ML-r²SCAN gives the crystalline HfTaN2–Al2O3 interface, with 4.5 interfacial O atoms per nm² (remark: a learned potential made the glass; this method failed a lab check) an EWF of 4.50 eV. ML-HSE06 + spin-orbit coupling gives In0.5625Al0.4375As0.6875P0.3125/In0.75Al0.25P on In0.5625Al0.4375As(001) (remark: this method failed a lab check) a barrier height for holes going from In0.5625Al0.4375As0.6875P0.3125 to In0.75Al0.25P of 0.16 eV.